crystal  theory  remark  result
a-Hf$_{0.8}$P$_{0.2}$O$_{2.1}$ on an InP substrate  ML-r2SCAN with hybrid band edges  a learned potential made the glass; this method failed a lab check  conduction-band offset ΔE$_c$ (Hf$_{0.8}$P$_{0.2}$O$_{2.1}$ relative to InP) 3.11 eV
amorphous P0.8Nb0.2O2.5 on 4H-SiC  ML-r2SCAN with hybrid band edges  a learned potential made the glass; this method failed a lab check  conduction-band offset ΔE$_c$ (P$_{0.8}$Nb$_{0.2}$O$_{2.5}$ relative to 4H-SiC) 2.46 eV
a-Mg$_{0.6}$Hf$_{0.4}$O$_{1.4}$ on a 4H-SiC substrate  ML-r2SCAN with hybrid band edges  a learned potential made the glass; this method failed a lab check  conduction-band offset ΔE$_c$ (Mg$_{0.6}$Hf$_{0.4}$O$_{1.4}$ relative to 4H-SiC) 0.53 eV
a-Sc$_{0.6}$Er$_{0.4}$O$_{1.09}$N$_{0.27}$ on a 4H-SiC substrate  ML-r2SCAN with hybrid band edges  a learned potential made the glass; this method failed a lab check; 4f levels left out  conduction-band offset ΔE$_c$ (Sc$_{0.6}$Er$_{0.4}$O$_{1.09}$N$_{0.27}$ relative to 4H-SiC) 0.14 eV
a-Si$_{0.8}$Er$_{0.2}$O$_{1.9}$ on a SiGe$_3$ substrate  ML-r2SCAN with hybrid band edges  a learned potential made the glass; this method failed a lab check; 4f levels left out  conduction-band offset ΔE$_c$ (Si$_{0.8}$Er$_{0.2}$O$_{1.9}$ relative to SiGe$_3$) 3.53 eV
amorphous Ca0.7Si0.3O1.3 on Si  ML-r2SCAN with hybrid band edges  a learned potential made the glass; this method failed a lab check  conduction-band offset ΔE$_c$ (Ca$_{0.7}$Si$_{0.3}$O$_{1.3}$ relative to Si) 1.77 eV
a-Ti$_{0.8}$Si$_{0.2}$O$_{1.22}$N$_{0.52}$ on a GaN substrate  ML-r2SCAN with hybrid band edges  a learned potential made the glass; this method failed a lab check  conduction-band offset ΔE$_c$ (Ti$_{0.8}$Si$_{0.2}$O$_{1.22}$N$_{0.52}$ relative to GaN) 0.46 eV
a-Hf$_{0.8}$Sm$_{0.2}$O$_{1.9}$ on a GaN substrate  ML-r2SCAN with hybrid band edges  a learned potential made the glass; this method failed a lab check; 4f levels left out  conduction-band offset ΔE$_c$ (Hf$_{0.8}$Sm$_{0.2}$O$_{1.9}$ relative to GaN) 1.81 eV